Machine-learning estimates, not calculations

ML-estimated r²SCAN+rVV10 run on Ru2Si(001) [Pnma]/YbHg(100) [Pm-3m] finished: interface separation energy = 2.83 J/m²
ML-estimated r²SCAN+rVV10 run on V2B3(010) [Cmcm]/Mo3Al2C(100) [P4_132] finished: interface separation energy = 5.57 J/m²
ML-estimated r²SCAN+rVV10 run on Pm-3m ZrIr3(100) on P-6m2 WC(10-10) finished: interface separation energy = 6.28 J/m²
ML-estimated r²SCAN+rVV10 run on Au(111) [Fm-3m]/ZrGe2(021) [Cmcm] finished: interface separation energy = 1.94 J/m²
ML-estimated r²SCAN+rVV10 run on BaWO4(001) covered by Al(111) (remark: this method failed a lab check: a work of adhesion's change between two substrates) finished: work of interfacial separation per unit area = 0.58 J/m²
ML-estimated r²SCAN+rVV10 run on Na(100) [Im-3m]/NiMnSb(111) [F-43m] finished: interface separation energy = 1.1 J/m²
ML-estimated r²SCAN+rVV10 run on Na2O(111) covered by Ga(010) (remark: this method failed a lab check: a work of adhesion's change between two substrates) finished: work of interfacial separation per unit area = 0.75 J/m²
ML-estimated r²SCAN+rVV10 run on GdSb(100) [Fm-3m]/YCu5(0001) [P6/mmm] finished: interface separation energy = 1.95 J/m²
ML-estimated r²SCAN+rVV10 run on Mo3Te4(10-11) [R-3]/MgPdF6(01-12) [R-3] (remark: this method failed a lab check: work of separation) finished: interface separation energy = 0.75 J/m²
ML-estimated r²SCAN+rVV10 run on Pd2Si(10-10) [P-62m]/CdSe(10-10) [P6_3mc] (remark: this method failed a lab check: work of separation) finished: interface separation energy = 1.13 J/m²
ML-estimated r²SCAN+rVV10 run on I4/mmm Ba2HfS4(001) on Pnma Sr2Si(100) finished: interface separation energy = 0.93 J/m²
ML-estimated r²SCAN+rVV10 run on NbAu2(11-20) [P6/mmm]/SnS2(0001) [P-3m1] (remark: this method failed a lab check: work of separation) finished: interface separation energy = 1.31 J/m²
ML-estimated r²SCAN+rVV10 run on BaMoO3(100) [Pm-3m]/HgF2(111) [Fm-3m] (remark: this method failed a lab check: work of separation) finished: interface separation energy = 2.78 J/m²
ML-estimated r²SCAN+rVV10 run on MoSi2(101) [I4/mmm]/CdS(100) [F-43m] (remark: this method failed a lab check: work of separation) finished: interface separation energy = 1.91 J/m²
ML-estimated r²SCAN+rVV10 run on ZrS(001) [P4/nmm]/InPO4(011) [Cmcm] (remark: this method failed a lab check: work of separation) finished: interface separation energy = 1.64 J/m²
ML-estimated r²SCAN+rVV10 run on Li(110) [Im-3m]/RuAl(111) [Pm-3m] finished: interface separation energy = 2.89 J/m²
ML-estimated r²SCAN+rVV10 run on BaS3(101) [P-42_1m]/InP(111)A [F-43m] finished: interface separation energy = 0.54 J/m²
ML-estimated r²SCAN+rVV10 run on P4/mmm CoPt(001) on P-6m2 NbN(10-11) finished: interface separation energy = 4.08 J/m²
ML-estimated r²SCAN+rVV10 run on SiSe2(100) [Ibam]/InI(010) [Cmcm] finished: interface separation energy = 0.15 J/m²
ML-estimated r²SCAN+rVV10 run on I4/mmm Ba4As2O(001) on Fd-3m Gd2Ti2O7(100) finished: interface separation energy = 1.18 J/m²
ML-estimated r²SCAN+rVV10 run on Ta2Si(101) [I4/mcm]/NbP(101) [I4_1md] finished: interface separation energy = 3.78 J/m²
ML-estimated r²SCAN+rVV10 run on P63/mmc BN(0001) on Fm-3m CaSe(100) finished: interface separation energy = 0.3 J/m²
ML-estimated r²SCAN+rVV10 run on Zr3O(10-11) [R-3c]/GaAs(100) [F-43m] (remark: this method failed a lab check: work of separation) finished: interface separation energy = 3.31 J/m²
ML-estimated r²SCAN+rVV10 run on Au(111) on Ti-ended Ti5Si3(10−11) (Mn5Si3 structure) (remark: this method has passed no lab check, and failed one on pairs that react) finished: work of interfacial separation per unit area = 3.2 J/m²
ML-estimated r²SCAN+rVV10 run on BaO-terminated BaZrO3(001) covered by Pt3Sn(111) (remark: this method failed a lab check: a work of adhesion's change between two substrates) finished: work of interfacial separation per unit area = 0.88 J/m²
ML-estimated r²SCAN+rVV10 run on Cu3Ge(001) [Pmmn]/YSi2(001) [I4_1/amd] finished: interface separation energy = 2.16 J/m²
ML-estimated r²SCAN+rVV10 run on Nb2Se(001) [C2/m]/SrPd5(11-21) [P6/mmm] finished: interface separation energy = 2.18 J/m²
ML-estimated r²SCAN+rVV10 run on KAuO2(010) [Pmmm]/InGaAs2(100) [P-4m2] [zincblende (110)] finished: interface separation energy = 0.28 J/m²
ML-estimated r²SCAN+rVV10 run on VIr3(100) [Pm-3m]/Sb2Te2Se(0001) [R-3m] (remark: this method failed a lab check: work of separation) finished: interface separation energy = 2.14 J/m²
ML-estimated r²SCAN+rVV10 run on polar orthorhombic hafnia-type HfO2(110) covered by Cr(110) (remark: this method failed a lab check: a work of adhesion's change between two substrates) finished: work of interfacial separation per unit area = 2.32 J/m²
ML-estimated r²SCAN+rVV10 run on LaRu2(110) [Fd-3m]/Na2Se(110) [Fm-3m] (remark: this method failed a lab check: work of separation) finished: interface separation energy = 1.14 J/m²
ML-estimated r²SCAN+rVV10 run on Pd3Te2(010) [Cmcm]/Rh(100) [Fm-3m] finished: interface separation energy = 3.23 J/m²